CoAl(110)/BaF2(111) / ML-r2SCAN+rVV10 with HSE06 band edges / electron injection barrier 3.0 eV
interface of Zn0.25Cd0.75S0.5Se0.5 with GaAs1−xSbx (x = 0.625) on GaAs(110) / ML-HSE06 with spin–orbit coupling (remark: this method failed a lab check) / band offset CBM(GaAs0.375Sb0.625) − CBM(Zn0.25Cd0.75S0.5Se0.5) 0.4 eV
(001) orthorhombic CoCuSi surface (Pnma, #62) / ML-RPBE / adsorption energy of atomic carbon at the GGA-RPBE level 2.8 eV
amorphous Si0.44Hf0.32Zr0.24Ox / ML-DFT-r2SCAN (remark: a learned potential made the glass) / dielectric constant κ (static) 11
tetragonal Ti5ZnAl4 (P4/mmm, #123) / ML-DFT-r2SCAN / predicted band gap 0.0 eV
rhombohedral Ba4Sr2Hf9O24 (R3, #146) / ML-DFT-r2SCAN (remark: without LO-TO splitting) / ω_max(Γ) 812 1/cm
orthorhombic GeSi2N4 (Pnma, #62) / ML-DFT-r2SCAN / modulus of rigidity (G) 136 GPa
(0001) rhombohedral Cd2CoNbO6 surface (R3, #146), from the bulk band edges / ML-r2SCAN+U / ionization energy 5.7 eV